Estimated by a model fitted to DFT

[surrogate DFT-HSE06] α-quartz SiO2 in P3221, Be on Si's site next to interstitial vanadium (V, which isn't a vacancy): binding energy (positive if they attract) (Be_Si(-2) + vanadium_i(+1) → Be_Si–vanadium_i(-1)) = 3.3 eV
[ML-predicted DFT-HSE06] InGaZnO4 in P2/m, Al on Ga's site next to B on In's site, an ordered alloy: binding energy (positive if they attract) (Al_Ga(0) + B_In(+1) → Al_Ga–B_In(+1)) = 0.04 eV
[ML-estimated DFT-HSE06] elemental silicon, Fe_i-C_i pair: binding energy (positive if they attract) (between neutral defects) = 1.5 eV
[ML-estimated DFT-HSE06] gallium monoarsenide, Cd_Ga-Ca_Ga pair: binding energy (positive if they attract) (Ca_Ga(-1) + Cd_Ga(-1) + h⁺ → Ca_Ga–Cd_Ga(-1)) = -0.04 eV
[estimated DFT-HSE06] 4H-carborundum in P63mc, #186, Ti_Si-C_Si pair: binding energy (positive if they attract) (Fermi level at mid-gap) = 0.07 eV
[surrogate DFT-HSE06] α-aluminium oxide in R-3c, #167, S_O-Be_Al pair: binding energy (positive if they attract) (Fermi level at mid-gap) = 0.65 eV
[ML-DFT-HSE06] zinc monoxide, Zn_i-Ca_Zn pair: binding energy (positive if they attract) (Ca_Zn(0) + Zn_i(+2) → Ca_Zn–Zn_i(+2)) = 0.46 eV
[surrogate DFT-HSE06] monoclinic hafnium dioxide in P21/c, #14, S_O-Be_Hf pair: binding energy (positive if they attract) (Fermi level at mid-gap) = 1.65 eV
[ML-estimated DFT-HSE06] wurtzite GaN in P63mc, Ta on Ga's site next to interstitial H: binding energy (positive if they attract) (Ta_Ga(0) + H_i(+1) → Ta_Ga–H_i(+1)) = 1.51 eV
[surrogate DFT-HSE06] tungstenite (tungsten(IV) sulfide) in P63/mmc, #194, Nb_W-In_W pair: binding energy (positive if they attract) (In_W(-1) + Nb_W(-1) + h⁺ → In_W–Nb_W(-1)) = -0.23 eV
[estimated DFT-HSE06] aluminium nitride, Na_i-As_N pair: binding energy (positive if they attract) (As_N(0) + Na_i(+1) → As_N–Na_i(+1)) = 0.22 eV
[ML-predicted DFT-HSE06] indium monophosphide, Nb_In-F_P pair: binding energy (positive if they attract) (F_P(+1) + Nb_In(0) → F_P–Nb_In(+1)) = 0.82 eV
[surrogate DFT-HSE06] rutile SnO2 in P42/mnm, Ag on Sn's site next to interstitial K: binding energy (positive if they attract) (between neutral defects) = 2.77 eV
[ML-predicted DFT-HSE06] β-gallia, O_i-Ga_O pair: binding energy (positive if they attract) (Fermi level at the conduction band's bottom) = 0.64 eV
[ML-predicted DFT-HSE06] bixbyite indium sesquioxide, N_i-Mo_In pair: binding energy (positive if they attract) (between neutral defects) = 1.88 eV
[estimated DFT-HSE06] A-type lanthanum(III) oxide, Fe_i-P_O pair: binding energy (positive if they attract) (Fermi level at mid-gap) = 1.07 eV
[estimated DFT-HSE06] cubic diamond (carbon), Sn_C-Sb_C pair: binding energy (positive if they attract) (Sb_C(+1) + Sn_C(0) → Sb_C–Sn_C(+1)) = -3.4 eV
[ML-estimated DFT-HSE06] sinoite (disilicon dinitride oxide), vanadium at an interstitial site complexed with a La dopant on a Si site: binding energy (positive if they attract) (La_Si(-1) + vanadium_i(0) → La_Si–vanadium_i(-1)) = 0.69 eV
[estimated DFT-HSE06] ordered Hf0.5Zr0.5O2 in Pc, #7, Ti_Zr-Ta_Hf pair, long-range-ordered alloy: binding energy (positive if they attract) (Ta_Hf(-1) + Ti_Zr(-1) → Ta_Hf–Ti_Zr(-2)) = 0.12 eV
[ML-predicted DFT-HSE06] germanium, Li_i-O_Ge pair: binding energy (positive if they attract) (O_Ge(0) + Li_i(+1) → O_Ge–Li_i(+1)) = 0.83 eV
[estimated DFT-HSE06] gallium(III) antimonide, F_i-C_i pair: binding energy (positive if they attract) (C_i(0) + F_i(-1) → C_i–F_i(-1)) = 0.59 eV
[ML-predicted DFT-HSE06] monoclinic ZrO2 in P21/c, Al on Zr's site next to Zn on Zr's site: binding energy (positive if they attract) (between neutral defects) = 1.29 eV
[ML-predicted DFT-HSE06] molybdenite (molybdenum(IV) sulfide) in P63/mmc, #194, Zr_Mo-Re_Mo pair: binding energy (positive if they attract) (Fermi level at mid-gap) = 0.82 eV